In Al0.85B0.15N the ML-estimated static dielectric constant is 11.1 at room temperature. In ScSm2NaO5 the ML-estimated static dielectric constant is 17.9 at room temperature.